According to ML-r²SCAN, Pt<sub>18</sub>Ag<sub>3</sub>Cu<sub>4</sub>Fe<sub>3</sub>Ca<sub>6</sub> (Imm2, #44) (remark: probably metallic, and in good metals electrons carry most of the heat) has a minimum lattice thermal conductivity of 0.69 W/(m K).
According to ML-r²SCAN, V<sub>8</sub>Al<sub>4</sub>YNd<sub>3</sub>O<sub>32</sub> (R3, #146) has a minimum lattice thermal conductivity of 1.4 W/(m K).